Neural-network predictions for real and hypothetical materials.

With ML-DFT-r2SCAN, we obtain for La3Ge3Se8 (C2/m) an elastic tensor component C66 of 22 GPa.
Calculations on BaCa3Zn8Ga8Ag6Au2 (R3) with ML-DFT-r2SCAN yield a volume-normalised absorption cross-section of a small spherical particle in water over 400–700 nm of 14 μm²/μm³.
Calculations on PtGa (Pnma) with ML-DFT-r2SCAN yield a phonon free energy at 50 K of 24 meV/atom.
With ML-r2SCAN+rVV10 with HSE06 band edges, we obtain for V_Sb in BaAlSbSe4 (P2_1/m) (growth conditions most conducive to defect formation) (remark: further charges may be stable) a formation energy at the VBM for charge state +2 of 0.5 eV.
Calculations on ZnPt3Sc2 (P6/mmm) with ML-DFT-r2SCAN yield a cohesion energy of 5.5 eV atom⁻¹.
With ML-DFT-r2SCAN, we obtain for Ti2Zn2Sn (Cmmm) a bulk modulus of 110 GPa.
Calculations on Mn2Pt8S (P4/mmm) with ML-DFT-r2SCAN yield a Pugh ratio (K/G) of 2.8.
Calculations on the CaS(100) [Fm-3m]/MnPS3(001) [C2/m] heterojunction with ML-r2SCAN+rVV10 with HSE06 band edges yield a CBM of CaS relative to MnPS3 of 1.9 eV.
Calculations on Am2PdO4 (P4/ncc) with ML-DFT-r2SCAN yield a phonon free energy at 600 K of -98 meV/atom.
Calculations on Hf2Mn2Al (P4/mbm) with ML-DFT-r2SCAN yield a product of resistivity and electron mean free path along the least favourable axis of 23 ×10⁻¹⁶ Ω m².
With ML-r2SCAN+rVV10, we obtain for BaPtBi2 (Cmcm) a cell volume per atom of 30 Å3/atom.
Calculations on Hf7Ta8SnC16 (P-1) with ML-DFT-r2SCAN yield a ρ_calc of 13 g cm⁻³.
With ML-r2SCAN+rVV10, we obtain for CaAl4Se7 (Pc) an energy separation ΔE to the next valence band of 0.01 eV.
Calculations on the AlSb/ZnS1−xTex (x = 0.9375) heterojunction, strained to GaSb (001) with ML-HSE06 + spin-orbit coupling yield an estimated bandgap of AlSb of 1.5 eV.
Calculations on MgZrPd6 (P4/mmm) with ML-DFT-r2SCAN yield an absorptive part of the interband relative permittivity at 3 eV of 17.
Calculations on Ho4SnAs2S (P2/m) with ML-r2SCAN+rVV10 yield a wavelength at the reflectance minimum of 530 nm.